Surrogate-model predictions

{"compound": "wurtzite GaN", "space_group": "P63mc", "system": "vacancy on the gallium sublattice neighboring a bromine atom occupying a nitrogen lattice site", "method": "surrogate HSE06", "remark": "shallow levels aren't counted", "transition level below conduction band (+1/0) [eV]": 1.99}
{"compound": "zinc-blende GaSb", "space_group": "F-43m", "system": "vacancy on the antimony sublattice neighboring a strontium atom occupying a gallium lattice site", "method": "estimated HSE06", "remark": "shallow levels aren't counted", "transition level below conduction band (0/-2) [eV]": 0.17}
{"compound": "theta-Al2O3", "system": "copper interstitial defect neighboring a nitrogen atom occupying an oxygen lattice site", "method": "ML-estimated HSE06", "remark": "shallow levels aren't counted", "transition level below conduction band (0/-2) [eV]": 0.05}
{"compound": "ferroelectric orthorhombic HfO2", "system": "lithium atom occupying a hafnium lattice site neighboring a copper atom occupying a hafnium lattice site", "method": "ML-estimated HSE06", "remark": "shallow levels aren't counted", "transition level below conduction band (-1/-2) [eV]": 4.77}
{"compound": "Si2N2O", "space_group": "Cmc21", "system": "S on N's site next to interstitial Si", "method": "ML-HSE06", "remark": "shallow levels aren't counted", "transition level below conduction band (+3/+1) [eV]": 4.58}
{"compound": "zinc-blende BN", "system": "manganese interstitial defect neighboring an indium atom occupying a boron lattice site", "method": "ML-estimated HSE06", "remark": "shallow levels aren't counted", "transition level below conduction band (+3/+2) [eV]": 5.3}
{"compound": "2H-MoS2", "space_group": "P63/mmc", "system": "La on Mo's site next to O on S's site", "method": "ML-HSE06", "remark": "shallow levels aren't counted", "transition level below conduction band (+1/0) [eV]": 1.35}
{"compound": "CaF2", "space_group": "Fm-3m", "system": "oxygen atom occupying a fluorine lattice site neighboring a silver atom occupying a calcium lattice site", "method": "ML-HSE06", "remark": "shallow levels aren't counted", "transition level below conduction band (0/-1) [eV]": 6.55}
{"compound": "baddeleyite (O2Zr)", "system": "scandium atom occupying a zirconium lattice site neighboring a carbon atom occupying a zirconium lattice site", "method": "surrogate HSE06", "remark": "shallow levels aren't counted", "transition level below conduction band (+2/+1) [eV]": 4.6}
{"compound": "wurtzite AlN", "space_group": "P63mc", "system": "C on N's site next to Ga on N's site", "method": "ML-estimated HSE06", "remark": "shallow levels aren't counted", "transition level below conduction band (0/-1) [eV]": 2.53}
{"compound": "C", "space_group": "Fd-3m", "system": "As on C's site next to interstitial Li", "method": "ML-predicted HSE06", "remark": "shallow levels aren't counted", "transition level below conduction band (+1/0) [eV]": 2.49}
{"compound": "hexagonal La2O3", "system": "selenium atom occupying an oxygen lattice site neighboring a hafnium atom occupying a lanthanum lattice site", "method": "ML-HSE06", "remark": "shallow levels aren't counted", "transition level below conduction band (+5/+3) [eV]": 4.36}
{"compound": "4H-CSi", "system": "vacancy on the carbon sublattice neighboring a tin atom occupying a silicon lattice site", "method": "surrogate HSE06", "remark": "shallow levels aren't counted", "transition level below conduction band (-1/-2) [eV]": 0.32}
{"compound": "zinc-blende GaP", "system": "iron interstitial defect neighboring a fluorine interstitial defect", "method": "estimated HSE06", "remark": "shallow levels aren't counted", "transition level below conduction band (0/-1) [eV]": 0.68}
{"compound": "β-Ga2O3", "space_group": "C2/m", "system": "tellurium atom occupying an oxygen lattice site neighboring a gallium antisite on the oxygen site", "method": "estimated HSE06", "remark": "shallow levels aren't counted", "transition level below conduction band (0/-1) [eV]": 0.81}
{"compound": "ZrSiO4", "space_group": "I41/amd", "system": "Mg on Si's site next to Mg on Zr's site", "method": "estimated HSE06", "remark": "shallow levels aren't counted", "transition level below conduction band (-3/-4) [eV]": 3.72}
{"compound": "rutile O2Ti", "space_group": "P42/mnm", "system": "chlorine interstitial defect neighboring a sulfur atom occupying an oxygen lattice site", "method": "ML-estimated HSE06", "remark": "shallow levels aren't counted", "transition level below conduction band (+5/+3) [eV]": 2.16}
{"compound": "β-N4Si3", "space_group": "P63/m", "system": "vanadium interstitial defect neighboring a carbon atom occupying a nitrogen lattice site", "method": "estimated HSE06", "remark": "shallow levels aren't counted", "transition level below conduction band (+2/+1) [eV]": 5.2}
{"compound": "cubic O3Y2", "system": "lithium interstitial defect neighboring a nickel atom occupying an yttrium lattice site", "method": "ML-predicted HSE06", "remark": "shallow levels aren't counted", "transition level below conduction band (0/-1) [eV]": 1.51}
{"compound": "zinc-blende AsGa", "system": "molybdenum atom occupying a gallium lattice site neighboring an arsenic antisite on the gallium site", "method": "ML-HSE06", "remark": "shallow levels aren't counted", "transition level below conduction band (+1/0) [eV]": 0.47}
{"compound": "2H-WS2", "space_group": "P63/mmc", "system": "N on S's site next to Sc on W's site", "method": "ML-predicted HSE06", "remark": "shallow levels aren't counted", "transition level below conduction band (-1/-2) [eV]": 0.76}
{"compound": "rhombohedral perovskite AlLaO3", "system": "tantalum atom occupying an aluminum lattice site neighboring a tin atom occupying an aluminum lattice site", "method": "ML-estimated HSE06", "remark": "shallow levels aren't counted", "transition level below conduction band (+1/0) [eV]": 0.46}